Machine-learning estimates, not calculations

P4mm BaTiO3(110) on I41/a SrZnF4(001) by estimated r²SCAN+rVV10 => work of separation 1.16 J/m²
La₂O₃(011̄1) [P3̄m1]/Ge₂ON₂(110) [Cmc2₁] interface by estimated r²SCAN+rVV10 => work of separation 2.04 J/m²
Ag(100) [Fm3̄m]/ZrCoBi(110) [F4̄3m] interface by estimated r²SCAN+rVV10 (remark: this method failed a lab check: work of separation) => work of separation 1.92 J/m²
ZrO₂(100) [P4₂/nmc]/HoNiSb(110) [F4̄3m] interface by estimated r²SCAN+rVV10 => work of separation 1.66 J/m²